Estimated by a model fitted to DFT

Crystal  Space group  Case  Theory  Result
HfO2  P21/c  Fe migration by the interstitial mechanism, monoclinic, charge +2  ML-estimated r2SCAN  activation energy for migration 3.42 eV
α-Al2O3  -  substitutional Fe on the Al site and the As_O substitutional defect on neighbouring sites  estimated HSE06  association energy for As_O(+1) + Fe_Al(0) → As_O–Fe_Al(+1) 1.22 eV